Rough figures, taken from calculations and perturbed at random

## θ-Al2O3, nitrogen on the oxygen site
approximate HSE06 results
+2/+1 level relative to the VBM: 0.89 eV

## quartz (SiO2) in P3221, Sn on the Si site paired with a K_i interstitial
approximate HSE06 results
remark: the host may rearrange around Sn_Si–K_i(-1)
ε(+1/-1) above the valence band maximum: 4.64 eV

## 4H-SiC in P63mc, No. 186, substitutional P on the Si site adjacent to substitutional vanadium on the Si site
approximate hybrid DFT (HSE06) results
(+/0) charge transition level above the VBM: 1.9 eV

## monoclinic HfO2 in P21/c, Al on Hf's site next to Sn on Hf's site
approximate HSE06 results
ε(-1/-3) referenced to the valence band edge: 4.22 eV

## wurtzite GaN in P63mc, substitutional C on the N site immediately neighbouring B at a site normally held by Ga
approximate HSE06 results
remark: B_Ga–C_N(+3) has rearranged away from the named sites
+3/0 charge-state transition energy above the VBM: 0.77 eV